Calculated results with some random noise added

Task: estimate the approximate HSE06 result for a complex of a C_O substitution and a vacant O site in monoclinic HfO2 (P21/c) (remark: at or just beyond a band edge in HSE06).
Answer: -2/-3 thermodynamic level below the CBM -0.13 eV